Surrogate-model predictions

{"formula": "InGaZnO4", "sg": "P2/m", "case": "complex of B on the Ga site and a Mg atom occupying a Zn site, an ordered alloy", "xc": "surrogate HSE06", "remark": "shallow levels aren't counted", "ε(+1/0) above the valence band maximum [eV]": 0.26}
{"formula": "monoclinic HfO2", "case": "nearest-neighbor pair of a copper interstitial and tungsten at a hafnium site", "xc": "ML-estimated HSE06", "neutral complex dissociation energy [eV]": 0.96}
{"formula": "4H-SiC", "case": "O on interstitial sites with charge +2", "xc": "ML-r2SCAN", "long-range migration barrier [eV]": 3.03}
{"formula": "Al2O3", "sg": "R-3c", "case": "C interstitial carrying total charge +2, corundum", "xc": "ML-predicted r2SCAN", "migration enthalpy [eV]": 3.28}
{"formula": "wurtzite AlN", "case": "extra, interstitial Li atom beside Ti substituting for Al", "xc": "ML-predicted HSE06", "binding energy with the Fermi level at the valence band's top [eV]": -0.47}
{"formula": "monoclinic ZrO2", "case": "complex of an arsenic atom occupying a zirconium site and an oxygen interstitial", "xc": "ML-estimated HSE06", "binding energy (positive if they attract) (As_Zr(-1) + O_i(-2) → As_Zr–O_i(-3)) [eV]": 0.15}
{"formula": "beta-Ga2O3", "sg": "C2/m", "case": "tungsten at a gallium site beside tin at a gallium site", "xc": "ML-estimated HSE06", "binding energy with the Fermi level at the host's own trapped hole's level [eV]": -1.04}
{"formula": "wurtzite GaN", "case": "Hf on Ga's site next to interstitial N", "xc": "ML-HSE06", "binding energy (positive if they attract) (between neutral defects) [eV]": 2.07}
{"formula": "silicon", "case": "Ag at a site normally held by Si in the first coordination shell of Ga at a site normally held by Si", "xc": "ML-estimated HSE06", "remark": "shallow levels aren't counted", "E(0/-1) − E_VBM [eV]": 0.66}
{"formula": "alpha-quartz SiO2", "sg": "P3221", "case": "Ga on Si's site next to Li on Si's site", "xc": "ML-HSE06", "remark": "shallow levels aren't counted", "transition level above valence band (0/-1) [eV]": 2.32}
{"formula": "bulk hexagonal BN", "case": "Ag_B substitution next to a Li_i interstitial", "xc": "ML-estimated HSE06", "fixed-charge binding energy (q = 0) [eV]": 2.51}